Estimates, from a fitted model

For each compound: ML-estimated energy gap [electron volts]; ML-estimated energy of formation [eV per atom]
FeSbSe$_{3}$ 0.61, -0.31
InAs$_{0.54}$Sb$_{0.46}$ 0.13, -0.20
Y4Ti(SO)4 0.98, -3.0
Ba$_{0.9}$Li$_{2}$Zn$_{0.1}$GeSe$_{4}$ 2.41, -1.3
CsCSO$_{3}$F$_{3}$ 7.43, -1.8
CuPIO7 2.72, -1.2
As1.6P0.4Os 0.89, -0.31
NdNa$_{5}$Ge$_{5}$Se$_{4}$S$_{10}$ 2.65, -0.9
SmCl0.8Br0.2O 4.88, -3.4
In$_{2}$SiPbSe$_{6}$ 1.79, -0.58
ZnCd$_{3}$S$_{2}$Br$_{4}$ 2.98, -1.0
Cu$_{3}$PTe$_{3}$Se (Pmn2$_{1}$, #31) 0.77, -0.12
Ge0.2Pb0.9Se0.8O0.1 0.61, -0.46
CsAsPbO$_{4}$ 3.93, -1.7
EuS$_{3}$ 1.52, -1.4
Be$_{0.04}$Zn$_{0.96}$Sb 0.63, -0.09